{"compound": "InBi2", "space_group": "C2/m, No. 12", "method": "ML-r2SCAN+rVV10", "(ρλ)_max (worst transport axis) [×10⁻¹⁶ Ω m²]": 16}
{"compound": "Dy2NiSb4", "space_group": "P-4m2, No. 115", "method": "ML-r2SCAN+rVV10", "(ρλ)_max (worst transport axis) [×10⁻¹⁶ Ω m²]": 85}
{"compound": "Ni5AgSn3", "space_group": "P63/mcm", "method": "ML-r²SCAN", "(ρλ)_max (worst transport axis) [×10⁻¹⁶ Ω m²]": 18}
{"compound": "Y2Ga3Sn3", "space_group": "Pmmm, No. 47", "method": "ML-r²SCAN", "(ρλ)_max (worst transport axis) [×10⁻¹⁶ Ω m²]": 14}
{"compound": "Mg3Nb13", "space_group": "Amm2, No. 38", "method": "ML-r²SCAN", "(ρλ)_max (worst transport axis) [×10⁻¹⁶ Ω m²]": 15}
{"compound": "W2V4Ge3C3", "space_group": "C2/c, No. 15", "method": "ML-r²SCAN", "(ρλ)_max (worst transport axis) [×10⁻¹⁶ Ω m²]": 18}
{"compound": "NiPd2ScO6", "space_group": "I41/amd, No. 141", "method": "ML-r2SCAN+U", "(ρλ)_max (worst transport axis) [×10⁻¹⁶ Ω m²]": 141}
{"compound": "Cr3Rh4Si", "space_group": "I4/mmm, No. 139", "method": "ML-r²SCAN", "(ρλ)_max (worst transport axis) [×10⁻¹⁶ Ω m²]": 20}
{"compound": "MgRu5", "space_group": "Pbcm", "method": "ML-r²SCAN", "(ρλ)_max (worst transport axis) [×10⁻¹⁶ Ω m²]": 26}
{"compound": "Ca2RhAg3", "space_group": "P-3m1", "method": "ML-r²SCAN", "(ρλ)_max (worst transport axis) [×10⁻¹⁶ Ω m²]": 22}
{"compound": "BaAgIn2Ni", "space_group": "Imm2, No. 44", "method": "ML-r²SCAN", "(ρλ)_max (worst transport axis) [×10⁻¹⁶ Ω m²]": 20}
{"compound": "Zr3Re6Si2Ag12C45", "space_group": "P4/mmm, No. 123", "method": "ML-r²SCAN", "(ρλ)_max (worst transport axis) [×10⁻¹⁶ Ω m²]": 149}
{"compound": "Mg5PdIn4", "space_group": "P4/mmm, No. 123", "method": "ML-r²SCAN", "(ρλ)_max (worst transport axis) [×10⁻¹⁶ Ω m²]": 13}
{"compound": "GeV2Ga2", "space_group": "C2/m, No. 12", "method": "ML-r²SCAN", "(ρλ)_max (worst transport axis) [×10⁻¹⁶ Ω m²]": 57}
{"compound": "Nb2PdGa3", "space_group": "P63/mmc, No. 194", "method": "ML-r²SCAN", "(ρλ)_max (worst transport axis) [×10⁻¹⁶ Ω m²]": 34}
{"compound": "ZnRhSi", "space_group": "P4/nmm, No. 129", "method": "ML-r²SCAN", "(ρλ)_max (worst transport axis) [×10⁻¹⁶ Ω m²]": 14}
{"compound": "La3RuGa", "space_group": "Pnma, No. 62", "method": "ML-r²SCAN", "(ρλ)_max (worst transport axis) [×10⁻¹⁶ Ω m²]": 48}
{"compound": "Sc5SnAu4", "space_group": "P4/mmm, No. 123", "method": "ML-r²SCAN", "(ρλ)_max (worst transport axis) [×10⁻¹⁶ Ω m²]": 22}
{"compound": "Y2IrZn", "space_group": "P21/m", "method": "ML-r²SCAN", "(ρλ)_max (worst transport axis) [×10⁻¹⁶ Ω m²]": 25}
{"compound": "SrPt2Au2", "space_group": "P21/c, No. 14", "method": "ML-r²SCAN", "(ρλ)_max (worst transport axis) [×10⁻¹⁶ Ω m²]": 33}
{"compound": "Lu4Ba2Bi5", "space_group": "P2/m, No. 10", "method": "ML-r2SCAN+rVV10", "(ρλ)_max (worst transport axis) [×10⁻¹⁶ Ω m²]": 88}
{"compound": "NiPd2Sn4", "space_group": "C2/m, No. 12", "method": "ML-r²SCAN", "(ρλ)_max (worst transport axis) [×10⁻¹⁶ Ω m²]": 22}
{"compound": "Ca6PSe3S2", "space_group": "C2/m, No. 12", "method": "ML-r²SCAN", "(ρλ)_max (worst transport axis) [×10⁻¹⁶ Ω m²]": 77}
{"compound": "V12Ga3Sb", "space_group": "Pmmm, No. 47", "method": "ML-r²SCAN", "(ρλ)_max (worst transport axis) [×10⁻¹⁶ Ω m²]": 25}
{"compound": "Co5C2", "space_group": "C2/c, No. 15", "method": "ML-r²SCAN", "(ρλ)_max (worst transport axis) [×10⁻¹⁶ Ω m²]": 22}
{"compound": "ZnMnBO6", "space_group": "P-31c", "method": "ML-r2SCAN+U", "(ρλ)_max (worst transport axis) [×10⁻¹⁶ Ω m²]": 44}
{"compound": "LaAg3In", "space_group": "I4mm", "method": "ML-r²SCAN", "(ρλ)_max (worst transport axis) [×10⁻¹⁶ Ω m²]": 18}
{"compound": "HfZnGa", "space_group": "P-6m2, No. 187", "method": "ML-r²SCAN", "(ρλ)_max (worst transport axis) [×10⁻¹⁶ Ω m²]": 27}
{"compound": "CaCo2Ni6Sn3Pt10", "space_group": "R3c", "method": "ML-r²SCAN", "(ρλ)_max (worst transport axis) [×10⁻¹⁶ Ω m²]": 28}
{"compound": "In4MoMn3", "space_group": "Pmmm", "method": "ML-r²SCAN", "(ρλ)_max (worst transport axis) [×10⁻¹⁶ Ω m²]": 42}
{"compound": "La3Mn2Ga3", "space_group": "Cmcm, No. 63", "method": "ML-r²SCAN", "(ρλ)_max (worst transport axis) [×10⁻¹⁶ Ω m²]": 76}
{"compound": "Ba2Sn2Ge", "space_group": "C2/m, No. 12", "method": "ML-r²SCAN", "(ρλ)_max (worst transport axis) [×10⁻¹⁶ Ω m²]": 93}